Estimates, from a fitted model

Columns: ML-estimated band gap [eV]; ML-estimated formation enthalpy [eV/atom]; ML-estimated bulk modulus [GPa]
Ce8Al4P2S21 is 2.3, -1.9, 62
Cs2Zn3Sn2As2P2 is 0.9, -0.41, 35.7
BaNd₂ZnSe₅ is 2.0, -1.9, 54
BaCa₅S₆ is 4.1, -2.5, 59
AsHO₃ (Pbcm) is 4.9, -1.3, 41.3
Mg₂TeMnO₇ (P2₁) is 2.3, -2.2, 158
Cu2HgCl4 is 2.5, -0.75, 24.9
Cu₀.₆₆₁₅Li₀.₀₇₃₅Ga₀.₇₁Ge₀.₂₈₅S₂ is 2.4, -0.71, 62